According to ML-HSE06, a (010) slab of magnesium barium oxide MgBa2O3 (space group Cc, #9) (from the bulk band edges) has an ionisation energy of 3.86 eV.

At the ML-r2SCAN level, BaZn3TlGaO7 (02-3) (space group P-1, #2) (from the bulk band edges) shows an ionisation energy of 6.01 eV.